Estimates for ideal, clean interfaces

At the estimated r²SCAN+rVV10 level, P4/mbm Mo3B2(201) on Fd-3m PrMg2(110) shows a work per unit area to separate the interface into two free surfaces of 3.27 J m-2. At the estimated r²SCAN+rVV10 level, Fd-3m YRh2(111) on R-3c Al2O3(0001) (remark: this method failed a lab check: work of separation) shows a work per unit area to separate the interface into two free surfaces of 2.43 J m-2. According to estimated r²SCAN+rVV10, Cs2PtCl6(110) covered by PdAs2(110) (remark: this method failed a lab check: work of separation) has a work per unit area to separate the interface into two free surfaces of 0.32 J m-2. At the estimated r²SCAN+rVV10 level, CoAl(110) covered by Hf5Al3N(10-10) shows a work per unit area to separate the interface into two free surfaces of 3.74 J m-2.